Output of a DFT surrogate (not calculations):

compound	method	remark	work of separation [J/m²]
trigonal Sb₂Te(0001)/orthorhombic CsCuO(110) interface	ML-r²SCAN+rVV10	this method failed a lab check	0.29
tetragonal CdZnTe₂(100) [zincblende (110)]/cubic Mg₂Ge(110) interface	ML-r²SCAN+rVV10	this method failed a lab check	1.18
cubic KCl(110)/hexagonal MoTe₂(0001) interface	ML-r²SCAN+rVV10	this method failed a lab check	0.21
cubic TmIn₃(110)/cubic LaAlO₃(110) interface	ML-r²SCAN+rVV10	this method failed a lab check	1.53
P-4m2 HgCdTe2(100) [zincblende (110)] on Fm-3m NaBr(100)	ML-r²SCAN+rVV10	this method failed a lab check	0.16
tetragonal Mo₂B(101)/cubic ZnS(110) interface	ML-r²SCAN+rVV10	this method failed a lab check	2.11
orthorhombic BiInO₃(010)/cubic CaF₂(110) interface	ML-r²SCAN+rVV10	this method failed a lab check	0.88
I-42d AgAlTe2(101) on P4/nmm TmOI(001), fit 2	ML-r²SCAN+rVV10	this method failed a lab check	0.13